Estimated by a model fitted to DFT

Within ML-estimated r2SCAN+rVV10, Im-3m K(110) on P42/mmc PtS(112) (remark: this method failed a lab check: work of separation) is found to have a work per unit area to separate the interface into two free surfaces of 1.46 J m⁻².